Calculated results with some random noise added

compound  system  functional  remark  binding energy (S_C (q = +1) + V_Si (q = -3) ⇌ (S_C–V_Si) (q = -2), positive means attraction) [eV]
4H-SiC  defect pair of sulfur at the carbon position and a vacancy on the silicon sublattice  approximate DFT-HSE06  S_C–v_Si can rearrange into a lower defect; v_Si can rearrange into a lower defect  5.35